These calculated values have been blurred a little, so none is exact

| Formula | Case | Method | Activation energy for migration (along [1 0 0]) [eV] |
|---|---|---|---|
| HfO2 | H on interstitial sites carrying total charge -1, polar orthorhombic | approximate r2SCAN | 0.44 |